formula  space group  system  theory  remark  result
RuInO4  Pnc2  -  ML-DFT (r2SCAN)  -  estimated band gap 0.7 eV
Au3Pt2  P-3m1  -  ML-DFT (PBEsol)  -  resistivity ρ at 300 K 6 μΩ cm
As(0001) (R-3m) contact to AlSb(100) (F-43m)  -  -  ML-r²SCAN+rVV10 with HSE06 band edges  this method failed a lab check  ΦBn 1.1 eV
Pd3Ba2O8  R-3m  -  ML-DFT (r2SCAN)  -  ε∞ (r2SCAN) 6.4
R-3m KSmS2(0001) on P-3m1 SrMg2N2(0001)  -  -  ML-r²SCAN+rVV10 with HSE06 band edges  4f levels left out  valence band step from the substrate to the film 0.2 eV
non-crystalline tin-tellurium (48 at.% Sn and 52 at.% Te)  -  -  ML-r²SCAN with HSE06's shift  a learned potential made the glass; this method failed a lab check  estimated band gap energy by the Tauc method 0.5 eV
NiYSi  Pnma  (001) face  ML-DFT (r2SCAN)  -  work function 2.7 eV
CdZn2(BO3)2  Cmcm  -  ML-hybrid DFT (HSE06)  -  optical permittivity ε_opt 3.1
CaZrO3/SrZr0.5Sn0.5O3, pseudomorphic on PrScO3(001)  -  -  an ML model of a dielectric-dependent hybrid + spin-orbit coupling  this method failed a lab check  valence band step from the second layer to the first layer 0.3 eV
LaRh2O4  C2  -  ML-r²SCAN+U  -  bulk modulus B0 155 GPa
Fm-3m Au(100) on F-43m GaAs(100)  -  -  ML-r²SCAN+rVV10 with HSE06 band edges  this method failed a lab check  ΦBn 0.9 eV
non-crystalline Si31.4Sc2.4O66.3  -  -  ML-DFT (r2SCAN)  a learned potential made the glass  estimated Eg including tail states 5.0 eV
In2SrBaSe5  Pbca  (110) face  ML-r²SCAN+rVV10  -  surface energy σ 0.6 J/m^2
Y2Sb6S9O3  C2/m  absolute temperature 300 K  ML-r²SCAN+rVV10  -  κ_lat without phonon-isotope scattering 1.4 W/m-K
non-crystalline hafnium-antimony (21 at.% Hf and 79 at.% Sb)  -  -  ML-r²SCAN+rVV10  a learned potential made the glass  mass density (ρ) 7.8 g/cm^3
Sr2Mg2O7B2  R-3m  -  ML-r²SCAN+rVV10  -  hole effective mass mh* 2.5 mₑ
GeZr2O6  C2/c  v_O, growth conditions most conducive to defect formation  ML-r²SCAN with HSE06 band edges  further charges may be stable  defect formation energy at mid-gap 0.7 eV
non-crystalline Te3Se7  -  -  an ML model of a learned potential  -  mass density (ρ) 4.7 g/cm^3
P-4m2 InGaP2(001) [zincblende (100)] on R-3m NaYS2(10-14)  -  -  ML-r²SCAN+rVV10  this method failed a lab check  work of interfacial separation 0.8 J/m^2
C15H17N3O3  P-1  -  ML-r²SCAN+rVV10  -  conduction-band effective mass 8 mₑ
CuInNa2O2  Fmmm  (100) face  ML-DFT (r2SCAN)  -  surface energy σ 0.4 J/m^2
Cr(110)/monolayer BiOCl  -  -  ML-r²SCAN+rVV10 with HSE06 band edges  this method failed a lab check  ΦBn -0.3 eV
Nb6PoTeI8Br6  P21  -  ML-r²SCAN+rVV10  -  hole effective mass mh* 8 mₑ
corundum-type Co2O3  -  (01-12) face  ML-r²SCAN+U+rVV10  -  ionization energy 6.0 eV
GaZnAg3Mg  P21/m  (201) face  an ML model of the study of adsorption in HSE06 (starting from r²SCAN+rVV10's structures)  -  adsorption energy E_ads of CO calculated with the HSE06 hybrid functional -0.3 eV
Pd2GeSb  Pmc21  -  ML-DFT (r2SCAN)  -  E_f -0.4 eV atom⁻¹
GaHf4C3  P63/mmc  -  ML-DFT (r2SCAN)  -  shear modulus of elasticity 144 GPa
P-3m1 CaMg2N2(10-11) on Fm-3m CeO2(111)  -  -  ML-r²SCAN+rVV10  this method failed a lab check  work of interfacial separation 1.0 J/m^2
a-SiO2/a-HfO2 interface with B–Ti oxide interlayer (cation ratio 50:50)  -  -  ML-DFT (r2SCAN)  a learned potential made the glass; this method failed a lab check; the HfO2 is largely crystalline  Vth change -0.11 V
Mg2Y13  C2/m  (131) face  ML-DFT (r2SCAN)  -  surface energy σ 1.0 J/m^2
RbMg4Sb3  P4/mmm  -  ML-r²SCAN+rVV10  -  bulk modulus B0 26 GPa
BaHfN2  P4/nmm  Mg on Hf's site  ML-hybrid DFT (HSE06)  further charges may be stable  (0/1+) level relative to the valence band maximum 0.3 eV